Estimates, from a fitted model

# ML-estimated static dielectric constant
La4Si3O12 | 14.3
Rb3BSe3 | 6.8
TbSnTaO6 | 20.0
H6GaClO4 | 5.5
NaGdMgMoO6 | 18.3
BiNbCu0.0066Mg0.0004V0.006O4.022 | 51
SrAg2I4 | 8.3
BaTi(GeO3)3 | 12.3